# Approximate values from a learned model for possibly hypothetical materials (not simulated directly)

ML-r²SCAN and r²SCAN+rVV10 run on C6H11ClNO2Rh [P-1, No. 2] finished: static dielectric constant = 3.86